Surrogate-model predictions

Compound	Functional	Remark	Result
antiperovskite Sr3BiN(110)/sillenite Bi12GeO20(110) stack	estimated r2SCAN+rVV10	-	separation work 1.78 J m-2
Fm-3m Pt(100) on R-3m Bi2Te2Se(0001)	estimated r2SCAN+rVV10	this method failed a lab check: work of separation	separation work 1.62 J m-2
Pt(001)/B-terminated MgB2(0001)	estimated r2SCAN+rVV10	this method has passed no lab check, and failed one on pairs that react	ideal work of separation (W_sep) 4.9 J m-2
orthorhombic CrB(010)/tetragonal BaTiO3(100) stack	estimated r2SCAN+rVV10	this method failed a lab check: work of separation	separation work 4.68 J m-2
cubic TiC(100)/hexagonal WC(10-10) stack	estimated r2SCAN+rVV10	-	separation work 3.2 J m-2
Ru(0001)/ReB2(10−10)	estimated r2SCAN+rVV10	this method has passed no lab check, and failed one on pairs that react	ideal work of separation (W_sep) 5.26 J m-2
D03 LaMg3(111)/orthorhombic W2C(010) stack	estimated r2SCAN+rVV10	-	separation work 3.84 J m-2
tetragonal MoSi2(110)/orthorhombic InSbS3(001) stack	estimated r2SCAN+rVV10	this method failed a lab check: work of separation	separation work 0.89 J m-2
cubic TiIr3(110)/cubic RuS2(100) stack	estimated r2SCAN+rVV10	this method failed a lab check: work of separation	separation work 2.71 J m-2
L12 CuAu3(111)/C40 NbGe2(0001) stack	estimated r2SCAN+rVV10	-	separation work 2.55 J m-2
P63/mmc Ti2AlC(0001) on Fd-3m LiGa(110)	estimated r2SCAN+rVV10	-	separation work 3.05 J m-2
trigonal HfTe2(0001)/cubic Mo3Si(110) stack	estimated r2SCAN+rVV10	-	separation work 1.84 J m-2
Immm Nb3B4(001) on Fm-3m Au(110)	estimated r2SCAN+rVV10	-	separation work 3.57 J m-2
monoclinic PbTi3O7(100)/cubic GaP(110) stack	estimated r2SCAN+rVV10	-	separation work 0.95 J m-2
tetragonal YSi2(001)/orthorhombic ZrGe2(010) stack	estimated r2SCAN+rVV10	-	separation work 2.89 J m-2
tetragonal W2B(101)/tetragonal HfO2(001) stack	estimated r2SCAN+rVV10	this method failed a lab check: work of separation	separation work 2.45 J m-2